Al1 Cu1 O2 (P6_3/mmc, hexagonal), bismuth on the oxygen site (BiO) by ML-HSE06 (remark: further charges may be stable) => transition level above valence band (0/-1) 2.1 eV
Br2 Sr1 (P4_2/mnm, tetragonal), selenium on the bromine site (SeBr) by ML-HSE06 (remark: further charges may be stable) => transition level above valence band (0/-1) 2.4 eV
Al2 Ba2 Ca1 P4 (C2/m, monoclinic), germanium on the phosphorus site (GeP) by ML-DD-RSH-CAM (remark: further charges may be stable) => transition level above valence band (0/-1) 0.5 eV
F6 Pt1 Zr1 (P2/c, monoclinic), interstitial platinum (Pt_i) by ML-r2SCAN+rVV10 with HSE06 band edges (remark: further charges may be stable) => transition level above valence band (0/-1) 2.8 eV
BaSi2O5 (C2/c), As on O's site by ML-HSE06 (remark: further charges may be stable) => transition level above valence band (0/-1) 3.6 eV
Ca1 O6 V2 (C2/m, monoclinic), silicon on the vanadium site (Si_V) by ML-r2SCAN with HSE06 band edges (remark: further charges may be stable) => transition level above valence band (0/-1) 2.2 eV
Al1 Cu1 S1 Se1 (I2_12_12_1, orthorhombic), selenium vacancy (VSe) by ML-r2SCAN with HSE06 band edges (remark: further charges may be stable) => transition level above valence band (0/-1) 1.8 eV
Zn5Te4Se (Imm2), In on Zn's site by ML-HSE06 (remark: further charges may be stable) => transition level above valence band (0/-1) 1.8 eV
Ag1 In1 Se2 (I-42d, tetragonal), selenium on the indium site (SeIn) by ML-HSE06 (remark: further charges may be stable) => transition level above valence band (0/-1) 0.7 eV
Mg5CdO6 (C2/m), Li on Cd's site by ML-DD-RSH-CAM (remark: further charges may be stable) => transition level above valence band (0/-1) 1.3 eV
BaGe2NbN5 (R3m), Dy on Nb's site by ML-HSE06 (remark: further charges may be stable; 4f levels left out) => transition level above valence band (0/-1) 0.5 eV
As2 Se3 (P2_1/c, monoclinic), titanium on the arsenic site (TiAs) by ML-r2SCAN+rVV10 with HSE06 band edges (remark: further charges may be stable) => transition level above valence band (0/-1) 1.5 eV
NaP (P212121), S on P's site by ML-DD-RSH-CAM (remark: further charges may be stable) => transition level above valence band (0/-1) 1.1 eV
Be7 Pt1 S16 Zn8 (P-1, triclinic), zinc vacancy (VZn) by ML-HSE06 (remark: further charges may be stable) => transition level above valence band (0/-1) 0.5 eV
Cu2CdGeSe4 (Pmn21), N on Se's site by ML-HSE06 (remark: further charges may be stable) => transition level above valence band (0/-1) 0.1 eV
C1 F16 Zn6 (I-43m, cubic), zinc on the fluorine site (ZnF) by ML-HSE06 (remark: further charges may be stable) => transition level above valence band (0/-1) 5.6 eV